Approximate values from a learned model for real and hypothetical materials (not calculations):

Li2ZnSiS4(110) (space group Pmn21, no. 31), from the bulk band edges / ML-HSE / ionization energy 6.45 eV
In0.5625Ga0.4375As0.875P0.125/MgSe on InAs(001) / ML-HSE06+SOC (remark: this method failed a lab check) / conduction band offset of MgSe with respect to In0.5625Ga0.4375As0.875P0.125 1.19 eV
Li6CdSe4 (space group P-4m2), (203) surface / ML-r²SCAN / surface energy per unit area 0.41 J/m^2
IrTe2 on AlP(001) / ML-r2SCAN with HSE06 band edges (remark: this method failed a lab check) / Schottky barrier height for electrons 0.85 eV
Al4InGaP6 (space group Cm), (001) surface, from the bulk band edges / ML-HSE / ionization energy 5.64 eV
K3NbSe4 (space group Pnma), thulium incorporated on the potassium sublattice / ML-r2SCAN+rVV10 with HSE06 band edges (remark: further charges may be stable; 4f levels left out) / charge-state transition level (+/0) referenced to the VBM 2.04 eV
Ba3In3Ga3Te4Se8 (space group P-1, no. 2) / ML-r2SCAN+rVV10 / average electron effective mass 0.51 m_0
RuAl2 (space group I4/mmm), (001) surface / an ML model of the study of adsorption in HSE06+D4 (starting from r2SCAN's structures) / F* adsorption energy ΔE_ads (hybrid DFT, HSE06+D4) -2.19 eV
IZrTi2Ga2(100) (space group I4mm, no. 107) / ML-r²SCAN / surface energy per unit area 1.07 J/m^2
RbCo21Bi2Te7(2-1-12) (space group P31m, no. 157) / ML-r²SCAN / work function 3.87 eV
ordered CsInTe1.5S1.5 (space group P-1, no. 2) / ML-r2SCAN+rVV10 / B0 15.6 GPa
a-SiO2/AgO_x/a-HfO2 (3.6×10¹⁴ Ag atoms/cm² in the interlayer) / ML-r²SCAN (remark: a learned potential made the glass; this method failed a lab check; the HfO2 is largely crystalline) / threshold-voltage change (ΔVTH) -0.945 V
Sn(100)/La-terminated La2SiO5(010) / ML-r2SCAN+rVV10 (remark: this method failed a lab check) / reversible work per unit area to separate the interface into two free surfaces 0.60 J/m^2
ZnS2O5(11-1) (space group C2/c, no. 15), from the bulk band edges / ML-HSE / ionization energy 7.60 eV
CuAg2GaO6 (space group Ibca, no. 73) / ML-r2SCAN+U / formation energy -0.67 eV atom⁻¹
Sr2Sn3O8(100) (space group C2/m, no. 12), from the bulk band edges / ML-HSE / ionization energy 4.34 eV
MnGaInSe4 (space group I-4, no. 82) / ML-r2SCAN+rVV10 / hole eff. mass 1.58 m_0
TiN(100) contact on AgScSe2(10-10) / ML-r2SCAN+rVV10 with HSE06 band edges (remark: this method failed a lab check) / Schottky barrier height for electrons 0.38 eV
Ag2Ru2O7(110) (space group C2/c, no. 15) / ML-r²SCAN / work function 6.10 eV
Sr3La6PoMo3O21 (space group P-1) / ML-r2SCAN+U and PBEsol+U / static dielectric constant 27.0
a-Ga0.44Al0.39Ta0.17O1.67 / an ML model of a learned potential / mass density ρm 4.58 g/cm^3
monoclinic Al2O3(100) covered by GaSb(110) / ML-r2SCAN+rVV10 (remark: this method failed a lab check) / work per unit area to separate the interface into two free surfaces 0.23 J/m^2
Ge2SiS4 (space group P21/c, no. 14), Al_Si / ML-r2SCAN+rVV10 with HSE06 band edges (remark: further charges may be stable) / charge-state transition level (0/−) referenced to the VBM 0.54 eV
junction between BiSc0.5Lu0.5O3 and SrHf0.25Sn0.75O3 on SrHfO3(001) / an ML model of a dielectric-dependent hybrid+SOC (remark: this method failed a lab check) / valence band offset of BiSc0.5Lu0.5O3 with respect to SrHf0.25Sn0.75O3 1.34 eV